| Compound | Space group | System | Functional | Result |
|---|---|---|---|---|
| Ag2ZnGe5Se5S7 | No. 2 | (1 -1 1) surface | an ML model of the study of adsorption in HSE06+D4 (starting from r²SCAN+rVV10's structures) | CO adsorption energy (HSE06+D4) -0.43 eV |
| Ir3Mo | No. 221 | (1 1 1) surface | ML-RPBE | E_ads(H) from RPBE -0.45 eV |
| Sc4SnBiN | Cmcm | (111) surface | ML-RPBE | E_ads(H) from RPBE -0.87 eV |
| TiSmGe | No. 139 | (0 0 1) surface | ML-RPBE | E_ads(H) from RPBE -0.15 eV |
| LaLuTe3 | P4/mmm | (111) surface | an ML model of the study of adsorption in HSE06 (starting from r²SCAN's structures) | adsorption energy E_ads of N at the HSE06 level 0.98 eV |
| Ta5MgB4 | No. 12 | (1 1 -2) surface | an ML model of the study of adsorption in HSE06 (starting from r²SCAN's structures) | adsorption energy E_ads of N at the HSE06 level -2.91 eV |
| Co2Sr3O7 | No. 186 | (11-20) surface | an ML model of the study of adsorption in HSE06 (starting from r²SCAN's structures) | adsorption energy E_ads of H at the HSE06 level -2.33 eV |
| Cu2RhNi5 | No. 71 | (1 1 1) surface | an ML model of the study of adsorption in HSE06 (starting from r²SCAN's structures) | HSE06 adsorption energy of OH -0.11 eV |
| V2Eu4O11 | No. 4 | (1 1 0) surface | an ML model of the study of adsorption in HSE06 (starting from r²SCAN's structures) | HSE06 adsorption energy of OH 1.33 eV |
| TiZnO3 | No. 148 | (0001) surface | an ML model of the study of adsorption in HSE06 (starting from r²SCAN's structures) | HSE06 adsorption energy of OH 2.36 eV |
| Ca4Al2N | I41/amd | (211) surface | an ML model of the study of adsorption in HSE06 (starting from r²SCAN+rVV10's structures) | adsorption energy E_ads of O at the HSE06 level -2.50 eV |
| TaIr7 | Fm-3m | (110) surface | ML-RPBE | E_ads(H) from RPBE -0.50 eV |
| CoMg4Ca8As6N2 | No. 139 | (1 0 3) surface | an ML model of the study of adsorption in HSE06 (starting from r²SCAN's structures) | HSE06 adsorption energy of CO -1.36 eV |
| SnHf3P | No. 63 | (1 3 0) surface | ML-BEEF-vdW, on RPBE's structures | ΔE_ads of H* (DFT, BEEF-vdW) -1.13 eV |
| Pt2WAsS2 | P21 | (001) surface | an ML model of the study of adsorption in HSE06 (starting from r²SCAN's structures) | adsorption energy E_ads of S at the HSE06 level 0.14 eV |
| Ir2CoBa3S9 | No. 194 | (10-10) surface | an ML model of the study of adsorption in HSE06+D4 (starting from r²SCAN's structures) | OH adsorption energy (HSE06+D4) 0.31 eV |
| Hf7NiTe29 | P2/m | (101) surface | ML-RPBE | E_ads(H) from RPBE 0.08 eV |
| Cu3CoMg2As4 | No. 87 | (3 1 0) surface | ML-RPBE | E_ads(H) from RPBE -0.01 eV |
| AuNb2Ta2C3 | No. 194 | (10-10) surface | ML-r2SCAN | r2SCAN Ead(OH) -1.73 eV |
| Sn2Ir2La | No. 11 | (1 0 -2) surface | ML-RPBE | E_ads(H) from RPBE -0.50 eV |
| In7P5Te3 | No. 160 | (11-20) surface | an ML model of the study of adsorption in HSE06 (starting from r²SCAN+rVV10's structures) | adsorption energy E_ads of S at the HSE06 level -0.31 eV |
| Zn3RuLa | No. 11 | (0 0 1) surface | ML-RPBE | E_ads(N) from RPBE -0.13 eV |
| CoLu4Ge8 | No. 25 | (1 0 0) surface | ML-r2SCAN | r2SCAN-calculated hydrogen adsorption energy ΔE_H -0.51 eV |
| CuSnSbS4 | Imma | (101) surface | ML-RPBE | energy of adsorption of OH (GGA-RPBE) 0.34 eV |
| In2O5 | C2/c | (10-1) surface | ML-r2SCAN | r2SCAN-calculated sulfur adsorption energy ΔE_S 0.18 eV |
| ZrCr3Al2C2 | P3m1 | (01-13) surface | ML-r2SCAN | r2SCAN Ead(OH) -1.93 eV |
| Cu(CO)(HSO4) | No. 14 | (1 0 0) surface | ML-RPBE | E_ads(H) from RPBE 0.76 eV |
| Pt2NiTi | No. 123 | (1 1 1) surface | an ML model of the study of adsorption in HSE06+D4 (starting from r²SCAN's structures) | F adsorption energy (HSE06+D4) -1.46 eV |
| Cu6Ni4Y | No. 187 | (20-21) surface | ML-BEEF-vdW, on RPBE's structures | ΔE_ads of O* (DFT, BEEF-vdW) -0.92 eV |
| CuU4SrN8 | No. 157 | (11-20) surface | an ML model of the study of adsorption in HSE06 (starting from r²SCAN's structures) | HSE06 adsorption energy of NH3 -1.08 eV |
| CuPdHf4 | No. 123 | (1 0 1) surface | ML-RPBE | E_ads(N) from RPBE -2.74 eV |
| Ni3Ge | Pmmn | (001) surface | an ML model of the study of adsorption in HSE06 (starting from r²SCAN's structures) | HSE06 adsorption energy of H2O -0.39 eV |